ML-HSE predicts that CdI2O6 (Pmn2_1) has an estimated minimum direct band gap of 4.80 eV.
ML-r2SCAN+rVV10 predicts that Pb6TaTe3S2 (C2/m) has a root mean square (RMS) electron velocity on the Fermi surface of 4.07 ×10⁵ m/s.